All results below come from a machine-learned surrogate that estimates what the named method would give; none is a calculation or measurement. Some random noise has been added.

We consider Hf5Ge3 (Mn5Si3 type) on Si(110) with Li at an interstitial site at the interface (remark: an idealized interface), for which the ML-estimated r2SCAN minimum segregation energy (interface minus semiconductor interior, at the most favourable site) is -1.3 eV.
If you need the pair binding energy for the 1NN complex of the Ca_Si substitutional defect with the S_Ge substitutional defect in SiGe (F-43m) (remark: all defects neutral), ML-estimated HSE06 gives 3.0 eV.
Applied to a layer of Zn(0001) on a substrate of NbB(111) (CrB structure) with 4.9e14 atoms/cm² of Cl sandwiched between them (remark: this method has passed no lab check, and failed one on pairs that react), ML-estimated r2SCAN+rVV10 gives the work of separation (relaxed, with the impurity staying on whichever surface gives the lower energy) as 0.8 J/m2.
The ML-estimated r2SCAN+rVV10 relaxed work of separation for Pb(001)/molybdenum disilicide-type WSi2(110) with S at 13.4 atoms per nm² between film and substrate (remark: this method has passed no lab check, and failed one on pairs that react) is 0.8 J/m².
Note that the ML-estimated r2SCAN energy of segregation (dopant at the optimal interface site minus dopant in the semiconductor) for substitutional N where Al (fcc) meets Ge(001) (remark: an idealized interface) is about -3.5 eV.
The ML-estimated HSE06 functional places the neutral binding energy (referenced to the two isolated neutral defects, positive if pairing is favoured) for the first-neighbour pair formed by one As atom in place of a host O atom and the Pt interstitial in HfSiO4 at about 5.39 eV.
With ML-estimated r2SCAN, the energy of segregation (dopant at the optimal interface site minus dopant in the semiconductor) for an interface between HfMo2 and Si(110) containing Mg at a site normally held by Si (remark: an idealized interface) is -4.2 eV.
The ML-estimated r2SCAN+rVV10 number for the work of separation of the Pd(111)/spinel-type MgAl2O4(001) boundary decorated with 5.4e14 atoms/cm² of F (remark: this method failed a lab check: a work of adhesion's change between two substrates) is 1.2 J/m2.
What does ML-estimated r2SCAN give for the energy of segregation (dopant at the optimal interface site minus dopant in the semiconductor) of an interface between amorphous Tm0.7Al0.3O0.91N0.39 and SiGe3(001) containing Sb substituting for Si (remark: an idealized interface; a learned potential made the glass)? -1.21 eV.
In the ML-estimated r2SCAN+rVV10 description of a layer of Mg(0001) on a substrate of YSi(010) (CrB structure) with O at an areal density of 12.2 nm^-2 sandwiched between them (remark: this method has passed no lab check, and failed one on pairs that react), the impurity-modified work of separation is 1.4 J/m2.
For reference, the ML-estimated HSE06 binding energy (energy released when two neutral defects form a neutral pair) for Te at a site normally held by O with an interstitial F atom as its nearest neighbour in monoclinic ZrO2 is 2.0 eV.
Applied to the nearest-neighbour configuration of N at an interstitial site and a single Ru interstitial in MoS2 (P63/mmc), ML-estimated HSE06 gives the complex binding energy (sum of the two neutral formation energies minus that of the neutral pair) as about 1.57 eV.
With exchange and correlation described by ML-estimated HSE06, the pair binding energy for one Sc atom in an interstitial position in the first coordination shell of an extra Cl atom between lattice sites in bulk 2H-MoS2 (remark: all defects neutral) is 1.9 eV.
